Fe3Bi2Se2 in C2/m by ML-r²SCAN+rVV10 => ΔEf -0.06 eV atom⁻¹
Ca₂Cd₃FN₃ in Cmce by ML-DFT-HSE06 => ΔEf -0.69 eV atom⁻¹
C₁₁Os₈Ta₁₂ in P3̄ by ML-DFT-r2SCAN => ΔEf -0.40 eV atom⁻¹
Rb3Na2GaF9 in P-3m1 by ML-DFT-r2SCAN => ΔEf -2.81 eV atom⁻¹
Ca₃Ni in Pnma by ML-r²SCAN+rVV10 => ΔEf 0.02 eV atom⁻¹
AsCl₂H₁₉O₅Te₁₀ in C2/c by ML-r²SCAN+rVV10 => ΔEf -0.48 eV atom⁻¹
Cd₂HgRb₂Se₄ in C2/m by ML-r²SCAN+rVV10 => ΔEf -0.91 eV atom⁻¹
CuO₂Sr in P4/mmm by ML-DFT-HSE06 => ΔEf -1.80 eV atom⁻¹
ordered LaPt₂Ge₀.₅Sn₁.₅ in R3̄m by ML-DFT-r2SCAN => ΔEf -0.93 eV atom⁻¹
Cd₂Ga₃Pd₃Sr₃ in Cccm by ML-DFT-r2SCAN => ΔEf -0.60 eV atom⁻¹
Ca₆Ga₁₅Mg₅Sr₂Zn in Amm2 by ML-DFT-r2SCAN => ΔEf -0.42 eV atom⁻¹
Sr2Mg16In2B2Ir3 in I4mm by ML-DFT-r2SCAN => ΔEf -0.21 eV atom⁻¹